Surrogate-model predictions

Q: What does ML-r²SCAN+rVV10 give for Pmmn Cu3Sn(021) on Fm-3m KCl(100) (remark: this method failed a lab check: work of separation)?
A: The work of separation is 0.38 J m⁻².

Q: What does ML-r²SCAN+rVV10 give for PdAs$_{2}$(100) [Pa$\bar{3}$] on a Dy(0001) [P6$_{3}$/mmc] substrate?
A: The work of separation is 3.11 J m⁻².

Q: What does ML-r²SCAN+rVV10 give for TiSe$_{2}$(0001) [P$\bar{3}$m1] on a CuS(0001) [P6$_{3}$/mmc] substrate?
A: The work of separation is 0.73 J m⁻².

Task: estimate the ML-r²SCAN+rVV10 result for I4/mmm La2O2Te(103) on R-3m RbTmS2(10-14).
Answer: work of separation 1.09 J m⁻²

Task: estimate the ML-r²SCAN+rVV10 result for Pt$_{2}$B(0001) [P6$_{3}$/mmc] on a CdSe(100) [F$\bar{4}$3m] substrate (remark: this method failed a lab check: work of separation).
Answer: work of separation 1.85 J m⁻²

Q: What does ML-r²SCAN+rVV10 give for BN(100) [F$\bar{4}$3m] on a SrCl$_{2}$(111) [Fm$\bar{3}$m] substrate?
A: The work of separation is 0.27 J m⁻².

Task: estimate the ML-r²SCAN+rVV10 result for Ta$_{5}$Si$_{3}$(101) [I4/mcm] on a SrSb$_{2}$O$_{6}$(10$\bar{1}$1) [P$\bar{3}$1m] substrate (remark: this method failed a lab check: work of separation).
Answer: work of separation 2.68 J m⁻²

Q: What does ML-r²SCAN+rVV10 give for SrTl(111) [Pm$\bar{3}$m] on a Ca$_{4}$Bi$_{2}$O(001) [I4/mmm] substrate (remark: this method failed a lab check: work of separation)?
A: The work of separation is 0.87 J m⁻².

Task: estimate the ML-r²SCAN+rVV10 result for Rh$_{2}$O$_{3}$(100) [Pbcn] on a CaO(100) [Fm$\bar{3}$m] substrate.
Answer: work of separation 1.29 J m⁻²

Q: What does ML-r²SCAN+rVV10 give for the interface between CuPd(110) and α-cristobalite-type SiO$_{2}$(001) (remark: this method failed a lab check: a work of adhesion's change between two substrates)?
A: The work of separation is 1.58 J m⁻².

Task: estimate the ML-r²SCAN+rVV10 result for Re(0001) on Ti-ended Ti5Si3(10−11) (Mn5Si3 structure) (remark: this method has passed no lab check, and failed one on pairs that react).
Answer: work of separation 4.4 J m⁻²

Task: estimate the ML-r²SCAN+rVV10 result for Cmcm ScSi(010) on R-3m LaSb5O12(10-14) (remark: this method failed a lab check: work of separation).
Answer: work of separation 2.2 J m⁻²